Machine-learning estimates for possibly hypothetical materials:

## Y3Si3Ge2 (space group Cmcm)
ML-DFT (r2SCAN) results
plasma frequency: 3.3 eV

## Ag2BaTe2(1 0 0) (space group I4_1/amd, no. 141)
ML-DFT (r2SCAN) results
ionization energy: 5.0 eV

## InGaP (In fraction 0.625)–InGaAs (In fraction 0.0625) heterointerface on a (001) In0.1875Ga0.8125P substrate
ML-HSE06 with spin–orbit coupling results
remark: this method failed a lab check
hole barrier from the first layer into the second: -0.5 eV

## Y3Si5 on AlN(000-1)
ML-r2SCAN with HSE06 band edges results
remark: this method failed a lab check
electron barrier: 2.0 eV

## interface between Cr(110) and bismite-type Bi2O3(−101)
ML-r2SCAN+rVV10 with HSE06 band edges results
electron barrier: 1.1 eV

## Hg4Ni5Ca(10-14) (space group R-3m, no. 166)
ML-DFT (r2SCAN) results
work function: 3.9 eV

## Zn7Pt21Rh2Au18 (space group I4/mmm)
ML-DFT (r2SCAN) results
estimated band gap: 0.0 eV

## non-crystalline 48.1Ta2O5-22.2BaO-20.7GeO2-8.9SiO2 (mol%)
ML-r2SCAN+rVV10 results
remark: a learned potential made the glass
density: 6.6 g/cm³

## monolayer SnO on VN(100)
ML-r2SCAN+rVV10 with HSE06 band edges results
remark: this method failed a lab check
electron barrier: 1.4 eV

## iridium (space group Fm-3m, no. 225), dilute Pd solute
ML-DFT (r2SCAN) results
heat of solution from its element: 0.6 eV

## ZnBi2O4 (space group P4_2/mbc, no. 135)
ML-DFT (r2SCAN) results
mean linear thermal expansion at 300 K: 9 ppm/K

## Pt2Ru5Ni4Al3Tm6 (space group P-4m2, no. 115)
ML-DFT (r2SCAN) results
formation energy: -0.7 eV/atom

## Ca3Sr2BaGe3 (space group P4/m, no. 83), strontium self-interstitial (Sr_i)
ML-hybrid DFT (HSE06) results
remark: further charges may be stable
transition level above valence band (+1/0): 0.7 eV

## SiGe (Ge fraction 0.09375)–Si0.34375Ge0.625Sn0.03125 heterointerface on a (001) Si0.875Sn0.125 substrate
ML-HSE06 with spin–orbit coupling results
remark: this method failed a lab check
hole barrier from the first layer into the second: -0.4 eV

## Ag3Fe (space group I4/mmm)
ML-DFT (r2SCAN) results
shear modulus: 33 GPa

## non-crystalline 69SnO2-19Ga2O3-11.9GeO2 (mol%)
ML-r2SCAN+rVV10 results
remark: a learned potential made the glass
formation energy: -1.8 eV/atom

## ML Sb2Te3 supported on Ca2N
ML-r2SCAN+rVV10 results
unrelaxed work of separation: 2.0 J/m²

## BaMnGe3O9 (space group P-6c2)
ML-hybrid DFT (HSE06) results
electronic permittivity: 3.4

## bcc chromium, dilute Nb solute
ML-DFT (r2SCAN) results
heat of solution from its element: 0.8 eV

## Hf2LaO8As (space group I-4m2, no. 119)
ML-DFT (r2SCAN) results
shear modulus: 63 GPa

## Hf2SiZn (space group Fm-3m, no. 225)
ML-DFT (r2SCAN) results
bulk modulus: 132 GPa

## Cu2SiS3 (space group Cc, no. 9)
ML-GW (G₀W₀@r2SCAN) results
estimated band gap: 2.0 eV

## SrZnF4(001)/SrO(100) interface
ML-r2SCAN+rVV10 with HSE06 band edges results
valence offset (film less substrate): -3.7 eV

## Ti3ZnB8 (space group P6/mmm), (10-11) surface
ML-DFT (r2SCAN) results
work function: 4.3 eV